Estimated by a model fitted to DFT

When a Sr2Ru3O10(100)/V3Si(111) stack is calculated with ML-predicted r2SCAN+rVV10, the interfacial work of separation is 3.66 J m-2.

We ran ML-predicted r2SCAN+rVV10 on a CoPt(001)/NbSi2(10-10) stack and found that its interfacial work of separation is 4.58 J m-2.

We ran ML-predicted r2SCAN+rVV10 on Pm-3m FeRh(110) on I4/mcm CuAl2(211) and found that its interfacial work of separation is 3.45 J m-2.

We ran ML-predicted r2SCAN+rVV10 on a Hf(0001)/CuMnAs(100) stack and found that its interfacial work of separation is 3.37 J m-2.

We ran ML-predicted r2SCAN+rVV10 on a Mg(0001)/Pd7Se2(10-1) stack and found that its interfacial work of separation is 2.77 J m-2.

We ran ML-predicted r2SCAN+rVV10 on a Ba2CaWO6(110)/AlNbO4(001) stack and found that its interfacial work of separation is 1.1 J m-2.

We ran ML-predicted r2SCAN+rVV10 on a NiAs(10-10)/YF3(010) stack (remark: this method failed a lab check: work of separation) and found that its interfacial work of separation is 0.27 J m-2.

When a Nb2Se(100)/Ta(110) stack is calculated with ML-predicted r2SCAN+rVV10, the interfacial work of separation is 3.44 J m-2.

When a PdTe(0001)/Ni2Si(001) stack is calculated with ML-predicted r2SCAN+rVV10, the interfacial work of separation is 2.95 J m-2.

We ran ML-predicted r2SCAN+rVV10 on a MgAl2C2(0001)/SrZnO2(100) stack and found that its interfacial work of separation is 1.28 J m-2.

We ran ML-predicted r2SCAN+rVV10 on a CoGe(100)/RhTe(10-11) stack and found that its interfacial work of separation is 2.18 J m-2.

When Ce(111) on ZnGa2O4(001) (spinel structure) is calculated with ML-predicted r2SCAN+rVV10 (remark: this method failed a lab check: a work of adhesion's change between two substrates), the interfacial work of separation is 2.05 J m-2.

We ran ML-predicted r2SCAN+rVV10 on a Ta2C(01-11)/MnPt(101) stack and found that its interfacial work of separation is 3.69 J m-2.

When Fd-3m LiZn(100) on C2/m CuAl(11-2) is calculated with ML-predicted r2SCAN+rVV10, the interfacial work of separation is 2.09 J m-2.

We ran ML-predicted r2SCAN+rVV10 on a CuInTe2(103)/Ar(111) stack and found that its interfacial work of separation is 0.14 J m-2.

When Im-3m Na(110) on P6/mmm SrPd5(10-10) is calculated with ML-predicted r2SCAN+rVV10, the interfacial work of separation is 2.15 J m-2.